Surrogate-model predictions for known or invented materials

| Formula | Symmetry | Method | Cohesion energy [eV/atom] |
|---|---|---|---|
| Tc3Se4F | P-1 | ML-r2SCAN+rVV10 | 4.76 |
| C$_3$Mn$_2$O$_8$ | R$\bar{3}$m | ML-DFT-r2SCAN | 5.71 |
| Bi$_3$TaMoO$_8$Cl$_4$ | P2$_1$/m | ML-r2SCAN+rVV10 | 4.87 |
| LiRh$_2$CsF$_8$ | I422 | ML-DFT-r2SCAN | 3.94 |
| Mg5Pd6In | Immm | ML-DFT-r2SCAN | 3.69 |
| Mo$_3$MnBe$_7$ | Cmcm | ML-DFT-r2SCAN | 4.49 |
| O$_5$Sn$_2$ | P4/mmm | ML-DFT-r2SCAN | 4.27 |
| MgZrZn4 | P6/mmm | ML-DFT-r2SCAN | 2.46 |
| HfBeB$_4$ | I4/mcm | ML-DFT-r2SCAN | 6.24 |
| FeZnSn | Amm2 | ML-DFT-r2SCAN | 3.05 |
| RbLiAc2S5 | I4/mcm | ML-DFT-r2SCAN | 4.61 |
| Sr$_4$ZrTi$_3$N$_8$ | Cc | ML-DFT-r2SCAN | 5.65 |
| Na$_3$LiZnH$_4$Cl$_2$ | Cmmm | ML-DFT-r2SCAN | 2.49 |
| copper dioxide | Immm | ML-DFT-r2SCAN | 3.49 |
| La$_3$ScSn$_2$Te$_2$ | C2/c | ML-r2SCAN+rVV10 | 4.95 |
| P$_4$C$_3$ | R$\bar{3}$m | ML-r2SCAN+rVV10 | 5.05 |
| Sr$_2$TeSe | Pmmn | ML-r2SCAN+rVV10 | 4.48 |
| Cr$_2$Pd$_9$Ag | P4/mmm | ML-DFT-r2SCAN | 4.01 |
| H$_6$GeC$_3$ONF$_5$ | Pnma | ML-DFT-r2SCAN | 4.24 |
| Ni$_2$Ge$_3$Sn$_2$ | P6$_3$/mmc | ML-DFT-r2SCAN | 3.92 |
| In$_3$Fe$_4$Cu$_9$ | Pm$\bar{3}$m | ML-DFT-r2SCAN | 3.72 |
| InGa$_7$Sb$_8$ | Pmn2$_1$ | ML-r2SCAN+rVV10 | 3.08 |
| Hf$_2$Co$_6$Al$_{19}$ | C2/m | ML-DFT-r2SCAN | 4.49 |
| Pa$_2$OCl$_8$ | Immm | ML-r2SCAN+rVV10 | 4.72 |